Calculated results with some random noise added

approximate HSE06 hybrid DFT predicts that interstitial Pd diffusion in ordered zinc-blende SiGe (F-43m, #216) (q=0) has a barrier to long-range migration in three dimensions of 0.03 eV.
approximate HSE06 hybrid DFT gives interstitial Ta diffusion in wurtzite aluminium nitride (P63mc, #186) (q=+2, unpaired electrons: 1) an E_mig within the (0 0 1) plane of 1.58 eV.
approximate r2SCAN meta-GGA gives F migration by the interstitial mechanism in Al (Fm-3m) (fcc) a barrier to long-range migration in three dimensions of 0.78 eV.
approximate r2SCAN meta-GGA predicts that interstitial Hf diffusion in rhombohedral yttrium oxide fluoride (R-3m, #166) (q=+4) (remark: r2SCAN's barrier changed by +0.34 eV from the smaller supercell to the larger, so it may not be converged in the cell's size; In r2SCAN the search met a form with two or more host atoms on other elements' sites, 3.1 eV under the path's top; The lowest form's or the saddle's largest moves, in the smaller cell and then in HSE06, add up to over 0.8 Å, so HSE06's value is less sure) has an E_mig within the (0 0 1) plane of 3.75 eV.
approximate HSE06 hybrid DFT gives interstitial La diffusion in bixbyite indium sesquioxide (Ia-3, #206) (q=+3) a barrier to long-range migration in three dimensions of 2.41 eV.
approximate HSE06 hybrid DFT predicts that interstitial Mo diffusion in bulk 2H-tungsten(IV) sulfide (P63/mmc, #194) (q=0) (remark: r2SCAN's barrier changed by -0.24 eV from the smaller supercell to the larger, so it may not be converged in the cell's size; In r2SCAN, at the lowest form or the saddle, the supercell's whole layers have slid past each other by 0.3 Å, which one atom in a real crystal can't cause, so the real barrier may differ) has an E_mig within the (0 0 1) plane of 1.02 eV.
approximate r2SCAN meta-GGA gives diffusion of Ti-site Si via Ti vacancies in rutile titanium(IV) oxide (P42/mnm, #136) (q=-4) a barrier to long-range migration in three dimensions of 1.66 eV.
approximate r2SCAN meta-GGA gives interstitial Fe diffusion in polar orthorhombic hafnium dioxide (Pca21, #29) (q=+3, unpaired electrons: 1) (remark: If the spin changes on the way, to 5 unpaired electrons, the barrier in r2SCAN could be as low as 2.20 eV; If the spin changes on the way, to 5 unpaired electrons, the barrier in HSE06 could be as low as 2.04 eV; If the spin changes on the way, to 3 unpaired electrons, the barrier in r2SCAN in the smaller cell could be as low as 2.30 eV) a [0 0 1] migration barrier of 3.16 eV.
approximate r2SCAN meta-GGA predicts that interstitial Br diffusion in rhombohedral lithium metatantalate (R3c, #161) (q=-1) (remark: In r2SCAN another form that isn't compact lies up to 0.5 eV below the one that the barrier counts from; The lowest form's or the saddle's largest moves, in the smaller cell and then in HSE06, add up to over 0.8 Å, so HSE06's value is less sure) has a barrier to long-range migration in three dimensions of 1.23 eV.
approximate HSE06 hybrid DFT predicts that diffusion of Zn-site Cu via Zn vacancies in zinc-blende ZnTe (F-43m, #216) (q=-2, unpaired electrons: 1) (remark: At the lowest form or the saddle a carrier is only weakly bound, and spreads over much of the supercell) has a barrier to long-range migration in three dimensions of 1.33 eV.
approximate r2SCAN meta-GGA predicts that diffusion of Ga-site Y via Ga vacancies in β-gallia (C2/m, #12) (q=-3) (remark: r2SCAN's barrier changed by +0.34 eV from the smaller supercell to the larger, so it may not be converged in the cell's size; In r2SCAN a form with the empty site further from the guest, or the host further rearranged, lies up to 0.2 eV below the lowest compact form) has a [0 1 0] migration barrier of 2.15 eV.
approximate HSE06 hybrid DFT predicts that vanadium migration by the interstitial mechanism in Si (Fd-3m) (diamond-cubic, charge +2, unpaired electrons: 3) has a barrier to long-range migration in three dimensions of 1.17 eV.
approximate r2SCAN meta-GGA gives interstitial Fe diffusion in 3C-carborundum (F-43m, #216) (q=0, unpaired electrons: 2) a barrier to long-range migration in three dimensions of 2.63 eV.
approximate HSE06 hybrid DFT predicts that diffusion of O-site S via O vacancies in garnet Y3Al5O12 (Ia-3d, #230) (q=+2) has a barrier to long-range migration in three dimensions of 2.04 eV.
approximate r2SCAN meta-GGA predicts that diffusion of Ga-site B via Ga vacancies in wurtzite gallium mononitride (P63mc, #186) (q=-3) has a barrier to long-range migration in three dimensions of 2.39 eV.
approximate r2SCAN meta-GGA predicts that interstitial Ag diffusion in corundum aluminium oxide (R-3c, #167) (q=+2, unpaired electrons: 1) has a barrier to long-range migration in three dimensions of 1.95 eV.
approximate HSE06 hybrid DFT predicts that Mn migration by the interstitial mechanism in ZrSiO4 (I41/amd) (zircon-type, charge +3, unpaired electrons: 4) has a [0 0 1] migration barrier of 0.34 eV.
approximate HSE06 hybrid DFT gives interstitial Ni diffusion in orthorhombic disilicon dinitride oxide (Cmc21, #36) (q=0) a [0 0 1] migration barrier of 1.1 eV.
approximate r2SCAN meta-GGA predicts that diffusion of As-site S via As vacancies in ordered zinc-blende GaInAs2 (P-4m2, #115) (q=+2) (remark: The search reached its limit of time before it had tried every likely hop, so a lower path is likelier than usual; The guest and the vacancy have formal charges of one sign, so they may repel, and be kept together only by the definition) has a [0 1 0] migration barrier of 2.06 eV.
approximate r2SCAN meta-GGA gives interstitial Ar diffusion in zinc-blende aluminium arsenide (F-43m, #216) (q=0) a barrier to long-range migration in three dimensions of 0.72 eV.
approximate r2SCAN meta-GGA predicts that interstitial Ge diffusion in hexagonal lanthanum(III) oxide (P-3m1, #164) (q=+4) (remark: The lowest form's or the saddle's largest moves, in the smaller cell and then in HSE06, add up to over 0.8 Å, so HSE06's value is less sure) has an E_mig within the (0 0 1) plane of 2.45 eV.
approximate r2SCAN meta-GGA gives Ta migration by the vacancy mechanism in W (Im-3m) (bcc, on W's site, paired with a vacancy of W) a barrier to long-range migration in three dimensions of 1.7 eV.
approximate r2SCAN meta-GGA predicts that diffusion of In-site Al via In vacancies in zinc-blende indium monophosphide (F-43m, #216) (q=-3) has a barrier to long-range migration in three dimensions of 2.25 eV.
approximate r2SCAN meta-GGA gives interstitial O diffusion in zinc-blende ZnS (F-43m, #216) (q=0) a barrier to long-range migration in three dimensions of 1.89 eV.
approximate r2SCAN meta-GGA gives Nb migration by the vacancy mechanism in TiN (Fm-3m) (rock-salt, on Ti's site, paired with a vacancy of Ti) a barrier to long-range migration in three dimensions of 4.63 eV.
approximate HSE06 hybrid DFT gives interstitial Pt diffusion in α-quartz silicon(IV) oxide (P3221, #154) (q=0) a [0 0 1] migration barrier of 0.37 eV.
approximate r2SCAN meta-GGA gives interstitial Zr diffusion in tetragonal tin(II) oxide (P4/nmm, #129) (q=+2) (remark: In r2SCAN a form with the displaced host atom further from the guest, or the host further rearranged, lies up to 0.6 eV below the lowest compact form; The lowest form's or the saddle's largest moves, in the smaller cell and then in HSE06, add up to over 0.8 Å, so HSE06's value is less sure) an E_mig within the (0 0 1) plane of 1.78 eV.
approximate HSE06 hybrid DFT gives interstitial Ge diffusion in wurtzite zinc monoxide (P63mc, #186) (q=+2) (remark: In r2SCAN a form with the displaced host atom further from the guest, or the host further rearranged, lies up to 0.3 eV below the lowest compact form) an E_mig within the (0 0 1) plane of 0.86 eV.
approximate HSE06 hybrid DFT predicts that interstitial Pt diffusion in monoclinic zirconium oxide (P21/c, #14) (q=0) (remark: The lowest form's or the saddle's largest moves, in the smaller cell and then in HSE06, add up to over 0.8 Å, so HSE06's value is less sure) has an E_mig within the (1 0 0) plane of 2.23 eV.
approximate r2SCAN meta-GGA predicts that In migration by the interstitial mechanism in GeO2 (P3121) (α-quartz, charge +1) (remark: The lowest form's or the saddle's largest moves, in the smaller cell and then in HSE06, add up to over 0.8 Å, so HSE06's value is less sure) has a [0 0 1] migration barrier of 0 eV.
approximate r2SCAN meta-GGA gives F migration by the interstitial mechanism in SnO2 (P42/mnm) (rutile, charge +1) a [1 1 0] migration barrier of 1.62 eV.
approximate r2SCAN meta-GGA predicts that interstitial N diffusion in zinc-blende gallium monoarsenide (F-43m, #216) (q=0, unpaired electrons: 1) has a barrier to long-range migration in three dimensions of 1.39 eV.